According to ML-DFT-HSE06, Cd3HgGa8Se16O48 (#1) has an estimated band gap including spin-orbit coupling of 4.30 eV.